LaGaCoIr (21-34) surface [R-3, no. 148]
functional: ML-DFT-r2SCAN
surface formation energy: 1.24 J/m2

Li4PtTiO6 [C2]
functional: ML-DFT-r2SCAN
electronic contribution to the dielectric constant: 4.81